## AgAsSe3 (I4/mmm)
ML-r²SCAN+rVV10 results
energy of formation: 0.05 eV/atom

## Sr3Hf6Cd4O17 (P-4)
ML-r²SCANh results
energy of formation: -3.03 eV/atom

## Cs13Nb2Ga6As10 (cesium niobium gallium arsenide) (P-1, #2)
ML-r²SCAN+rVV10 results
energy of formation: -0.61 eV/atom

## TiAlAs2 (titanium aluminum arsenide) (Cmc21, #36)
ML-r²SCAN+rVV10 results
energy of formation: -0.65 eV/atom